A fitted model's guesses for known or invented materials (not calculations)

ML-r2SCAN meta-GGA run on Dy4O7S3Si2 [R-3] finished: C12 = 82 GPa